monolayer h-BN on In(101) was studied in ML-r2SCAN+rVV10 with HSE06 band edges (remark: this method failed a lab check), where its Schottky barrier height for electrons equals 2.52 eV.